Surrogate-model predictions

crystal & method & remark & interfacial work of separation [J/m2] \\
\hline
Bi (0001) coating on anti-CdI2-structured Ta$_2$C (0001) & estimated r²SCAN+rVV10 & this method has passed no lab check, and failed one on pairs that react & 1.96 \\
ZrGeO$_4$ (001)/K$_2$PtS$_2$ (001) junction & estimated r²SCAN+rVV10 & - & 0.59 \\
Be (0001)/BP (100) junction & estimated r²SCAN+rVV10 & this method failed a lab check: work of separation & 2.82 \\
Tl (10$\bar{1}$0)/NiMnSb (100) junction & estimated r²SCAN+rVV10 & - & 1.79 \\
MnPt (001)/Ca (111) junction & estimated r²SCAN+rVV10 & - & 2.8 \\
PrHg (110)/YFeO$_3$ (110) junction & estimated r²SCAN+rVV10 & this method failed a lab check: work of separation & 2.23 \\
SiTe$_2$ (0001)/Ta$_3$N$_5$ (001) junction & estimated r²SCAN+rVV10 & this method failed a lab check: work of separation & 0.78 \\
ThN (100)/ZnSiN$_2$ (010) junction & estimated r²SCAN+rVV10 & this method failed a lab check: work of separation & 2.89 \\
FePt (100)/TiRe (110) junction & estimated r²SCAN+rVV10 & - & 4.73 \\
RuAl (110)/VN (100) junction & estimated r²SCAN+rVV10 & - & 2.87 \\
P21/m ZrTe3(001) on Pa-3 CuS2(100) & estimated r²SCAN+rVV10 & - & 0.32 \\
Au (100)/Bi$_2$Ru$_2$O$_7$ (100) junction & estimated r²SCAN+rVV10 & - & 1.25 \\
Cu$_2$CdSiTe$_4$ (001)/Al$_4$C$_3$ (0001) junction & estimated r²SCAN+rVV10 & - & 0.7 \\
Co (0001) coating on B-ended aluminium diboride-structured TaB$_2$ (0001) & estimated r²SCAN+rVV10 & this method has passed no lab check, and failed one on pairs that react & 4.39 \\
cubic GeTe (100)/Rb$_2$HgO$_2$ (001) junction & estimated r²SCAN+rVV10 & - & 0.24 \\
Ce (001) coating on N-ended δ-MoN-structured MoN (11$\bar{2}$0) & estimated r²SCAN+rVV10 & this method has passed no lab check, and failed one on pairs that react & 3.46 \\